Approximate values from a learned model for possibly hypothetical materials (not calculations).

When P63/mmc Er(10-10) on I4mm BaSrTi2O6(100) [perovskite (110)] is calculated with ML-r²SCAN+rVV10 with HSE06 band edges (remark: this method failed a lab check; 4f levels left out), the Schottky barrier Φn is 0.02 eV.
When Ba3MgZn3 (space group C2/m) is calculated with ML-r²SCAN, the formation enthalpy is -0.14 eV per atom.
When La0.39Al0.23Zr0.2B0.18O1.6 glass is calculated with ML-r²SCAN with HSE06's shift (remark: a learned potential made the glass; this method failed a lab check), the predicted Tauc gap is 5.57 eV.
When an AlP/In0.3125Al0.5Ga0.1875P heterostructure, pseudomorphic on In0.125Ga0.875As(001) is calculated with ML-HSE06 + spin-orbit coupling (remark: this method failed a lab check), the conduction band discontinuity ΔEc (positive if higher in In0.3125Al0.5Ga0.1875P) is 0.35 eV.
We ran ML-GGA-PBEsol on Th3Zr4TiC4 (space group P42/mmc) and found that its K0 is 127 GPa.
We ran ML-r²SCAN+rVV10 on I-42d AgInSe2 (110) on a Fd-3m Ge (110) substrate (remark: this method failed a lab check) and found that its interfacial work of separation is 1.43 J/m².
When BaAg2 (space group P3121) is calculated with ML-r²SCAN+rVV10, the predicted bandgap energy is 0.00 eV.
We ran ML-r²SCAN+rVV10 on R-3m BaGeF6(10-10) on P-3m1 CaCd2As2(0001) (remark: this method failed a lab check) and found that its interfacial work of separation is 0.30 J/m².
We ran ML-r²SCAN on Zr2Si/AlAs (001) and found that its interfacial energy per unit area (γ_int) is 0.53 J/m².
We ran ML-r²SCAN on Mg3Zn9Hg4O16 (space group P1) (remark: without LO-TO splitting) and found that its maximum zone-center phonon frequency (no LO-TO splitting) is 622 1/cm.
When Sr2MnSbO6 (space group I4/mmm) is calculated with ML-HSE, the predicted bandgap energy is 2.16 eV.
When P63/mmc Hf (10-11) on an I4/mmm Sr3Ti2O7 (001) substrate is calculated with ML-r²SCAN+rVV10 with HSE06 band edges (remark: this method failed a lab check), the Schottky barrier Φn is -0.07 eV.
We ran ML-r²SCAN+rVV10 on Sr3Ca2Ir (space group C2221) and found that its G-modulus is 10.8 GPa.
When Ti7Al2B6Au3 (space group Imma) is calculated with ML-r²SCAN, the K0 is 178 GPa.
We ran ML-r²SCAN on the crystalline TiAgN2/a-HfO2 interface, interfacial oxygen 4.5 nm⁻² (remark: a learned potential made the glass; this method failed a lab check) and found that its EWF is 4.73 eV.
We ran ML-r²SCAN+rVV10 with HSE06 band edges on I4/mmm La2BiO2 (103) on a 6H SiC (10-10) substrate (remark: this method failed a lab check) and found that its Schottky barrier Φn is 1.57 eV.
When a neutral I vacancy in Li5NIBr (space group Imm2) (I-rich) is calculated with ML-r²SCAN, the E_f is 3.78 eV.
When ScAlInO4 (space group Ama2) is calculated with ML-HSE, the predicted bandgap energy is 3.28 eV.
We ran ML-r²SCAN on Sr2Zr2S3O3 (space group C2/m) and found that its effective mass of holes is 0.95 m0.
When CsAg3C2 (space group Pnma) is calculated with ML-r²SCAN, the predicted bandgap energy is 0.00 eV.
When P-3m1 BaMg2P2 (0001) on a P-3m1 SnSe2 (0001) substrate is calculated with ML-r²SCAN+rVV10 (remark: this method failed a lab check), the interfacial work of separation is 0.57 J/m².
We ran an ML model of the study of adsorption in HSE06+D4 (starting from r²SCAN's structures) on the (110) facet of Li4Ca3P4 (space group Immm) and found that its HSE06-D4 adsorption energy of CO is -0.92 eV.
When Sc14Se6S15 (space group P21/m) is calculated with ML-r²SCAN+rVV10, the formation enthalpy is -2.10 eV per atom.
We ran ML-r²SCAN on the HfIr/a-HfO2 interface, interfacial oxygen 7 nm⁻² (remark: a learned potential made the glass) and found that its W_sep (unrelaxed) is 3.97 J/m².
When Tl2Se3 (space group Pnma) is calculated with ML-r²SCAN, the K0 is 21.9 GPa.
We ran ML-HSE on Ba2Y2S5 (space group Pmc21) and found that its high-frequency dielectric constant is 5.19.
When Be vacancy in Zn3BeS4 (space group P-43m) (in the growth that favours it most) is calculated with ML-r²SCAN with HSE06 band edges (remark: further charges may be stable), the energy of defect formation with the Fermi level at the gap centre is 0.58 eV.
When KNaBi2Ti2O8 (space group P21) is calculated with ML-r²SCAN+rVV10, the electron band mass is 1.17 m0.
We ran ML-r²SCAN+rVV10 on a learned potential's paths on K diffusing interstitially in Rb2KGdCl6 (space group Fm-3m) (ion charge: 1, path: the easiest) and found that its diffusion barrier is 0.36 eV.
When the (01-11) facet of CaY3Pd2Rh2 (space group P3) is calculated with ML-GGA-PBEsol, the electron work function is 3.21 eV.
When TiMo3Al2C2 (space group P3m1) is calculated with ML-r²SCAN, the plasma frequency is 4.04 eV.
We ran ML-DD-RSH-CAM on the O vacancy (VO) in MgCd2O3 (space group Imm2) (remark: further charges may be stable) and found that its (0/1+) thermodynamic transition level above the valence band edge is 2.58 eV.